Neural-network predictions for real and hypothetical materials (not simulated directly)

Q: What does ML-r2SCAN+rVV10 give for Sc4PdTe3 [P2/c]?
A: The bulk modulus K is 66 GPa.

Q: What does ML-r2SCAN+rVV10 with HSE06 band edges give for the fcc Co (111)/Mg2Sn (111) interface (remark: this method failed a lab check)?
A: The Schottky barrier to the conduction band is -0.1 eV.

Q: What does ML-HSE06 give for Be2SbN3 [P-62m, #189]?
A: The ΔHf is -0.3 eV per atom.

Task: estimate the ML-r2SCAN+rVV10 result for CdNd2Se4 [Fd-3m, #227].
Answer: mh* 0.9 m_e